Approximate values from a learned model for known or invented materials:

AsFe4O10P (110) surface [I4mm, no. 107] by ML-r2SCAN → surface energy 0.70 J/m²
Fd-3m LaPt2(110) on P63/mmc BN(0001) by ML-r²SCAN+rVV10 with HSE06 band edges (remark: this method failed a lab check) → electron barrier 1.85 eV
Au(111) deposited on anti-CdI2-structured Ta2C(01−12) by ML-r²SCAN+rVV10 (remark: this method failed a lab check) → work of separation 3.46 J/m²
ZrPd3/AlN(10-10) by ML-r²SCAN with HSE06 band edges (remark: this method failed a lab check) → electron barrier 2.77 eV
ordered Mg0.5Hg0.5SnAs2 [I-4, no. 82], Ag replacing Mg, growth conditions giving the lowest defect formation energy by ML-r²SCAN+rVV10 with HSE06 band edges (remark: further charges may be stable) → formation energy with Fermi level in mid gap 0.75 eV
β-(AlxGa1−x)2O3 (x = 0.625)–β-Ga2O3 heterointerface (substrate: β-Al0.25In0.5Ga1.25O3(001)) by an ML model of a dielectric-dependent hybrid+SOC (remark: this method failed a lab check) → hole barrier from the first layer into the second -0.17 eV
K(110) deposited on Si-ended X1 oxyorthosilicate-structured La2SiO5(010) by ML-r²SCAN+rVV10 with HSE06 band edges → electron barrier 1.03 eV
C10H6N2O2 [P-1, no. 2] by ML-r²SCANh (remark: without LO-TO splitting) → highest zone-center phonon frequency 3274 cm⁻¹